Machine-learning estimates for real and hypothetical materials (not calculations).

* Si2O3Te in P21: ML-r²SCAN+rVV10 (remark: without LO-TO splitting) highest-frequency Γ mode without LO–TO splitting 1100 cm^-1
* GeVTe3 in Pnnm: ML-r2SCAN (remark: without LO-TO splitting) highest-frequency Γ mode without LO–TO splitting 272 cm^-1